{"formula": "ZnRh2O4", "sg": "Fd-3m", "case": "F on O's site, in the growth that favours it most", "xc": "ML-r²SCAN with HSE06 band edges", "remark": "further charges may be stable", "ΔEf(q = +1) with the Fermi energy at the VBM [eV]": 0.02}
{"formula": "SrPSe", "sg": "Pnma, orthorhombic", "case": "arsenic on the selenium site (AsSe), under the most favorable growth conditions for the defect", "xc": "ML-r²SCAN with HSE06 band edges", "remark": "further charges may be stable", "ΔEf(q = +1) with the Fermi energy at the VBM [eV]": 0.89}
{"formula": "SnNb2O6 (tin niobate)", "sg": "C2/c, monoclinic", "case": "tantalum on the niobium site (TaNb), under the most favorable growth conditions for the defect", "xc": "ML-r²SCAN with HSE06 band edges", "remark": "further charges may be stable", "ΔEf(q = +1) with the Fermi energy at the VBM [eV]": -0.47}
{"formula": "Cs3Ga2P3", "sg": "P21/m, monoclinic", "case": "native cesium interstitial (Cs_i), under the most favorable growth conditions for the defect", "xc": "ML-r²SCAN+rVV10 with HSE06 band edges", "remark": "further charges may be stable", "ΔEf(q = +1) with the Fermi energy at the VBM [eV]": 1.16}
{"formula": "Pr5Si2O8(SeO3)3F", "sg": "P-1, triclinic", "case": "sulfur on the fluorine site (SF), under the most favorable growth conditions for the defect", "xc": "ML-r²SCAN with HSE06 band edges", "remark": "further charges may be stable", "ΔEf(q = +1) with the Fermi energy at the VBM [eV]": 3.23}
{"formula": "Mg3BN3", "sg": "P4/mmm", "case": "Al on Mg's site, in the growth that favours it most", "xc": "ML-r²SCAN with HSE06 band edges", "remark": "further charges may be stable", "ΔEf(q = +1) with the Fermi energy at the VBM [eV]": -0.55}
{"formula": "SrZr4(AsO4)6", "sg": "R-3", "case": "Li on Sr's site, in the growth that favours it most", "xc": "ML-r²SCAN with HSE06 band edges", "remark": "further charges may be stable", "ΔEf(q = +1) with the Fermi energy at the VBM [eV]": 1.39}
{"formula": "Y2OCl3", "sg": "Cmmm", "case": "interstitial O, in the growth that favours it most", "xc": "ML-r²SCAN with HSE06 band edges", "remark": "further charges may be stable", "ΔEf(q = +1) with the Fermi energy at the VBM [eV]": 1.33}
{"formula": "bowieite (dirhodium trisulfide)", "case": "fluorine on the sulfur site (FS), under the most favorable growth conditions for the defect", "xc": "ML-r²SCAN with HSE06 band edges", "remark": "further charges may be stable", "ΔEf(q = +1) with the Fermi energy at the VBM [eV]": 0.25}
{"formula": "InTaF6", "sg": "Fm-3m, cubic", "case": "magnesium on the indium site (MgIn), under the most favorable growth conditions for the defect", "xc": "ML-r²SCAN with HSE06 band edges", "remark": "further charges may be stable", "ΔEf(q = +1) with the Fermi energy at the VBM [eV]": -1.29}
{"formula": "Na3BP2", "sg": "P21/c", "case": "Si on P's site, in the growth that favours it most", "xc": "ML-r²SCAN with HSE06 band edges", "remark": "further charges may be stable", "ΔEf(q = +1) with the Fermi energy at the VBM [eV]": 2.21}
{"formula": "MgCd3O4", "sg": "P-43m", "case": "Cd vacancy, in the growth that favours it most", "xc": "ML-r²SCAN with HSE06 band edges", "remark": "further charges may be stable", "ΔEf(q = +1) with the Fermi energy at the VBM [eV]": 3.72}